## tetragonal Er-Ir-Zn compound Er₂Ir₂Zn (110) (P4/mbm, #127)
ML-r²SCAN results
electron work function: 3.60 eV

## monoclinic copper platinum chloride CuPtCl₄ (Pm, #6)
ML-r2SCAN and r2SCAN+rVV10 results
static dielectric constant κ: 6.08

## NiSb on InGaP₂(110)
ML-r²SCAN results
interfacial energy per unit area (γ_int): 0.77 J m⁻²

## Pd₂B on BAs(110)
ML-r²SCAN results
interfacial energy per unit area (γ_int): 1.19 J m⁻²

## Ge₁₂Si₅Se₈₃ glass
an ML model of a learned potential results
dens.: 3.86 g/cm³

## In0.3125Al0.6875N/GaN on Al0.5Ga0.5N(10−10)
ML-HSE06 + spin-orbit coupling results
remark: this method failed a lab check
VBM of In₀.₃₁₂₅Al₀.₆₈₇₅N relative to GaN: -0.03 eV

## tetragonal K-Zr-In compound KZr₄In₃ (100) (P4̄m2, #115)
ML-RPBE results
RPBE-calculated adsorption energy E_ads for COOH: -1.94 eV

## cubic Y-Pt-Au-Zn compound YPtAuZn (211) (F4̄3m, #216)
ML-r²SCAN results
energy of sulfur adsorption with the regularized-restored SCAN (r²SCAN) functional: -2.24 eV

## amorphous Si81Ta19 oxynitride with 40% N
ML-r²SCAN results
remark: a learned potential made the glass
formation energy E_f: -2.05 eV per atom

## NiTi4N3 (P63/mmc)
ML-r2SCAN, quasi-harmonic to first order results
mean linear thermal expansion coefficient at room temperature from r2SCAN: 7.7 ppm/°C

## Zn3Ni36MgO40 (P-1)
ML-HSE results
predicted energy gap: 4.27 eV

## LiAgZrTe3 (P-4m2)
ML-r²SCAN results
electron effective mass m*: 0.83 mₑ

## tetragonal FrGaPo₂ (I4/mcm, #140)
ML-r²SCAN results
K_0: 14.7 GPa

## Nb in an hcp Co matrix (T = 900 K)
ML-r²SCAN results
Gibbs free energy of grain boundary segregation: -0.48 eV

## amorphous Ta89Se11 oxide
ML-r2SCAN+rVV10 results
remark: a learned potential made the glass
dens.: 7.11 g/cm³

## orthorhombic CaH₂(001)/cubic Rb₂TeCl₆(111)
ML-r2SCAN+rVV10 with HSE06 band edges results
VBM of CaH₂ relative to Rb₂TeCl₆: 1.43 eV

## monoclinic thallium rhenium sulfide Tl₂Re₃S₆ (C2/c, #15)
ML-r2SCAN+rVV10 results
electron effective mass m*: 1.46 mₑ

## orthorhombic Si₃Ni₂Ir (Pmc2₁, #26)
ML-r²SCAN results
remark: without LO-TO splitting
maximum zone-center phonon frequency (no LO-TO splitting): 454 cm⁻¹

## monoclinic scandium titanium oxide Sc₂TiO₅ (Cm, #8)
ML-HSE results
ΔE_f: -3.54 eV per atom

## orthorhombic calcium gallium antimonide Ca₃GaSb₃ (Pnma, #62)
ML-r²SCAN results
G: 23.6 GPa

## amorphous Ta38Si36La26 oxide
ML-r²SCAN results
remark: a learned potential made the glass
predicted band gap including tail states: 4.03 eV

## rhombohedral strontium hafnium selenide SrHf₄Se₈ (R3̄m, #166)
ML-r²SCAN results
G: 26.4 GPa

## GaAs₀.₀₆₂₅P₀.₃₁₂₅Sb₀.₆₂₅/InGaAs (In fraction 0.0625) on a (001) AlAs₀.₅P₀.₅ substrate
ML-HSE06 + spin-orbit coupling results
remark: this method failed a lab check
CBM of In₀.₀₆₂₅Ga₀.₉₃₇₅As relative to GaAs₀.₀₆₂₅P₀.₃₁₂₅Sb₀.₆₂₅: -0.17 eV

## PbZr₀.₂₅Ti₀.₇₅O₃/CaZrO₃ on a (001) LaInO₃ substrate
an ML model of a dielectric-dependent hybrid + spin-orbit coupling results
remark: this method failed a lab check
VBM of PbZr₀.₂₅Ti₀.₇₅O₃ relative to CaZrO₃: 1.31 eV